Estimates, from a fitted model

Columns: ML-estimated high-frequency permittivity; ML-estimated highest phonon frequency [cm⁻¹]; ML-estimated θ_D [kelvins]; ML-estimated bulk modulus K [GPa]
H2 Hg1 4.96 1646 130 14.6
MnBi0.26Sb1.74Te4 30.0 169 170 30.6
Mn3Be2Cr6S14 8.0 479 370 85
IF3 (iodine trifluoride) (P2_1/c, No. 14) 2.92 597 170 13.5
Mg1 N4 P2 3.92 1223 810 165
Ce2 Cl6 O19 2.89 1150 240 23.3
Bi3 O6 Sc1 5.6 668 280 76
Ba5Re3BrO18 3.95 936 260 63
Cs6CeCo3F15 2.24 510 220 32.0
H2N 2.46 3485 340 11.8
Ce1 Fe2 P12 Ru2 21.4 513 620 152
SrHg2P2F16 2.02 881 210 32.2
LaAg0.85Au0.15ZnAs2 15.3 220 260 69
B3 Fe1 O6 3.55 1324 840 185
TiSb2Mo4S15 10.7 486 250 31.6
Sr0.7Pb0.3F2 2.46 349 310 67
PbO1.92S0.08 (P4_2/mnm, No. 136) 5.8 789 260 113
Br8 Ge1 Sr1 Te2 4.44 254 130 15.6
Cs1 Si3 9.4 543 240 25.6
Eu2 O6 W1 4.57 822 370 141
GeAs2Se6 8.4 307 170 17.3
B4 Ba1 In1 K1 S9 4.45 922 230 23.0
Ca1 Cu3 O12 Zr4 5.1 738 570 190
Cr1 Rb1 Se2 7.0 255 250 49.5
MnRu0.3Ir0.7O4 10.4 769 500 250
Rb2Pd2.85Pt0.15S4 6.1 402 160 24.9
Ni1 Ta2 Te5 22.6 227 160 37.7
Al0.99Fe0.01F3 1.82 696 610 37.7
Na1 O5 Sb2 3.58 834 450 117
Co2Ru3O8 9.3 676 450 194
Be1 Se4 Sr9 Te6 5.4 293 220 41.1
B3.5887Zn0.6333N 6.8 1355 880 153